# Estimates from a network trained on simulations for possibly hypothetical materials

formula & space group & functional & result \\
\hline
Ag3Co(NO2)6 & R-3, #148 & ML-r2SCAN+U shifted to the HSE06 gap & birefringence Δn at long wavelengths 0.123 \\
YMg2Pd4Ag & R-3m, #166 & ML-r2SCAN meta-GGA & L* value 78.2 \\
Rh5Al & Cmmm, #65 & ML-r2SCAN meta-GGA & spectral width of the indefinite-permittivity range 0.000 eV \\
Y2BeFe2Si4Os3Pt & P-4m2, #115 & ML-r2SCAN meta-GGA & Debye temperature θD 389 K \\